amorphous Si84Ti10Y6 oxide by an ML model of a learned potential => density 2.4 g/cm³
La2Cr4GeSi3 in No. 12 by ML-r2SCAN => shear modulus 60 GPa
2L Fe by ML-r2SCAN+rVV10 (remark: this method failed a lab check) => work of separation 0.39 J/m²
magnesium zinc oxide Mg3ZnO4 in No. 215, tantalum-on-zinc substitution by ML-HSE06 (remark: further charges may be stable) => transition level above valence band (+1/0) 4.4 eV